# ML estimates for known or invented materials (not first-principles results)

ML-r²SCAN run on Y₃Ag₃Pd₈ in No. 71 finished: plasma frequency = 3.49 eV
ML-r²SCAN run on Ba₄RuGa in No. 15 finished: plasma frequency = 1.77 eV
ML-r2SCAN, from the Fermi surface run on Nb2CN in Pmm2 finished: mean intraband plasma frequency = 5.10 eV
ML-r²SCAN run on Sc3TiRh12 in P4/mmm finished: plasma frequency = 5.15 eV
ML-r²SCAN run on ZrRhSi in No. 189 finished: plasma frequency = 2.90 eV
ML-r²SCAN run on Zr₂TaCo in No. 123 finished: plasma frequency = 4.42 eV
ML-r²SCAN run on Au2CuIn in Pmmn finished: plasma frequency = 8.05 eV
ML-r²SCAN run on RhPt2Ag in R-3m finished: plasma frequency = 6.62 eV
ML-r²SCAN run on CrPt₄SnAl₂ in No. 123 finished: plasma frequency = 4.19 eV
ML-r²SCAN run on Ru₉Al₃B₈ in No. 189 finished: plasma frequency = 3.05 eV
ML-r²SCAN run on Tb₃Pt₄Si₄ in No. 71 finished: plasma frequency = 3.64 eV
ML-r²SCAN run on La₃Cu₄Ni₇SnPd₈ in No. 156 finished: plasma frequency = 2.58 eV
ML-r2SCAN+rVV10 run on CuMnIn₂Se₄ in No. 121 finished: plasma frequency = 2.31 eV
ML-r²SCAN run on Ba₄Au₂Te in No. 12 finished: plasma frequency = 1.75 eV
ML-r²SCAN run on CuZn₆Ga₂ in No. 71 finished: plasma frequency = 7.21 eV
ML-r²SCAN run on PdPt8Al2 in P-6m2 finished: plasma frequency = 4.06 eV
ML-r²SCAN run on Ta₃TiIn₂Ge₃ in No. 127 finished: plasma frequency = 2.67 eV
ML-r²SCAN run on Sr₁₃Zr₃Au₅N₆ in No. 12 finished: plasma frequency = 1.73 eV
ML-r²SCAN run on IrPd₂Zn₄ in No. 139 finished: plasma frequency = 5.32 eV
ML-r²SCAN run on FeRh6P4 in P-6m2 finished: plasma frequency = 2.37 eV
ML-r²SCAN run on MnAlN₂ in No. 122 finished: plasma frequency = 2.32 eV
ML-r2SCAN+rVV10 run on Cs₄AuCl in No. 10 finished: plasma frequency = 1.66 eV
ML-r²SCAN run on Mn₂₄Fe₅ in No. 42 finished: plasma frequency = 1.87 eV
ML-r²SCAN run on Se₄NiIn in No. 15 finished: plasma frequency = 1.87 eV
ML-r²SCAN run on Hf₃Mn₂Ga₆ in No. 59 finished: plasma frequency = 2.13 eV
ML-r²SCAN run on Y₂HgN in No. 63 finished: plasma frequency = 3.06 eV
ML-r²SCAN run on Y5CuAg4 in P4/mmm finished: plasma frequency = 4.75 eV
ML-r²SCAN run on Ni₇MoIr₂N₄ in No. 47 finished: plasma frequency = 3.62 eV
ML-r²SCAN run on ZrTaNbIr in No. 216 finished: plasma frequency = 5.19 eV
ML-r²SCAN run on Al₄Cr₁₁SiGe₈Pd₂ in No. 115 finished: plasma frequency = 2.03 eV
ML-r²SCAN run on Sc₄ZnTlIn₂ in No. 166 finished: plasma frequency = 3.06 eV
ML-r²SCAN run on LiHfPdTi in No. 216 finished: ħω_p (r²SCAN) = 3.14 eV